Rough figures, taken from calculations and perturbed at random.

Approximate HSE predicts the migration barrier (in all three dimensions) for Al migration by the vacancy mechanism in CaF2 (Fm-3m, fluorite-type, on Ca's site, paired with a vacancy of Ca, charge -1) to be about 1.52 eV.
The entry for Br migration by the interstitial mechanism in GaN (P63mc, wurtzite, charge -1) records the approximate r²SCAN migration barrier (in all three dimensions) as about 1.56 eV.
For a system consisting of C_{i} diffusion in zinc blende boron monoarsenide (doubly negative), the approximate HSE migration barrier (at least along [0 0 1]) is about 1.01 eV.
For a system consisting of diffusion of zinc-site indium via zinc vacancies in zinc blende ZnTe (singly negative), the approximate HSE migration barrier (in all three dimensions) is 0.89 eV.
